Approximate values: calculated results with some random noise added.

Estimated valence-band offset (film minus the substrate) for an antifluorite Li2O (111)/zircon-type NbBO4 (100) stack (approximate r2SCAN+rVV10 with HSE06 band edges): -0.89 eV.
The table lists the approximate r2SCAN+rVV10 with HSE06 band edges valence-band offset (film minus the substrate) for a trigonal CaMg2As2 (10-11)/L-Mg2NF (001) stack as about 0.94 eV.
The approximate r2SCAN+rVV10 with HSE06 band edges functional places the valence-band offset (film minus the substrate) for a tetragonal Bi2O2Se (112)/monoclinic Ba3P14 (011) stack at about 0.3 eV.
Here the valence-band offset (film minus the substrate) for a rhombohedral AgScO2 (01-12)/cubic Ge (100) stack is given by approximate r2SCAN+rVV10 with HSE06 band edges as about -2.27 eV.
According to approximate r2SCAN+rVV10 with HSE06 band edges, the valence-band offset (film minus the substrate) for a TiO2 (110) (P42/mnm)/half-Heusler YPtSb (110) stack equals about -3.3 eV.
The approximate r2SCAN+rVV10 with HSE06 band edges prediction for the valence-band offset (film minus the substrate) of a rhombohedral BaTiF6 (10-10)/orthorhombic Sr2Sn (100) stack is -5.78 eV.
The approximate r2SCAN+rVV10 with HSE06 band edges valence-band offset (film minus the substrate) for a tetragonal AlInAs2 (001) [zincblende (100)]/tetragonal SnO (001) stack is -0.50 eV.
Estimated valence-band offset (film minus the substrate) for F-43m SiC(110) on Cmc21 Si2N2O(110) (approximate r2SCAN+rVV10 with HSE06 band edges): 1.6 eV.
For the valence-band offset (film minus the substrate) for a rhombohedral GeSb2Te4 (0001)/tetragonal BaO2 (001) stack, the approximate r2SCAN+rVV10 with HSE06 band edges value is 1.05 eV.
The predicted valence-band offset (film minus the substrate) for an orthorhombic antiperovskite Sr3SiO (010)/β-TeO3 (01-12) stack, using approximate r2SCAN+rVV10 with HSE06 band edges, is 3.3 eV.
